# Machine-learning estimates

Calculations on the interface between titanium aluminide (101) and hafnium oxide (110) (polar orthorhombic hafnia structure) with ML-r2SCAN+rVV10 (remark: this method failed a lab check) yield a work of interfacial separation per unit area of 1.98 J/m^2.
With ML-r2SCAN+rVV10, we obtain for the interface between nickel monoaluminide (110) and B-terminated scandium diboride (11−21) (aluminium diboride structure) (remark: this method failed a lab check) a work of interfacial separation per unit area of 3.50 J/m^2.
Calculations on the interface between barium(110) and Sc-terminated scandium diboride (11−21) (aluminium diboride structure) with ML-r2SCAN+rVV10 (remark: this method failed a lab check) yield a work of interfacial separation per unit area of 1.23 J/m^2.
Calculations on the interface between antimony(0001) and zirconia(210) (polar orthorhombic hafnia structure) with ML-r2SCAN+rVV10 (remark: this method failed a lab check) yield a work of interfacial separation per unit area of 0.47 J/m^2.
With ML-r2SCAN+rVV10, we obtain for Ag(001) on ScN(001) (rock salt structure) (remark: this method failed a lab check) a work of interfacial separation per unit area of 1.06 J/m^2.
With ML-r2SCAN+rVV10, we obtain for the interface between osmium(0001) and tantalum carbide (110) (rock salt structure) (remark: this method failed a lab check) a work of interfacial separation per unit area of 5.26 J/m^2.
Calculations on Al3Sc(111) on Mo2C(111) (ζ-Fe2N structure) with ML-r2SCAN+rVV10 (remark: this method failed a lab check) yield a work of interfacial separation per unit area of 3.15 J/m^2.
Calculations on the interface between thallium(0001) and iridium oxide (110) (rutile structure) with ML-r2SCAN+rVV10 (remark: this method failed a lab check) yield a work of interfacial separation per unit area of 1.92 J/m^2.
Calculations on the interface between cobalt(0001) and Zr-terminated zirconium diboride (0001) (aluminium diboride structure) with ML-r2SCAN+rVV10 (remark: this method failed a lab check) yield a work of interfacial separation per unit area of 4.75 J/m^2.
Calculations on Li(110) on Y2SiO5(−111) (X2 oxyorthosilicate structure) with ML-r2SCAN+rVV10 (remark: this method failed a lab check) yield a work of interfacial separation per unit area of 1.11 J/m^2.
With ML-r2SCAN+rVV10, we obtain for Co(0001) on Nb-ended NbB2(0001) (aluminium diboride structure) (remark: this method failed a lab check) a work of interfacial separation per unit area of 5.20 J/m^2.
Calculations on the interface between ruthenium aluminide (110) and lanthanum scandate (010) (orthorhombic perovskite structure) with ML-r2SCAN+rVV10 (remark: this method failed a lab check) yield a work of interfacial separation per unit area of 1.52 J/m^2.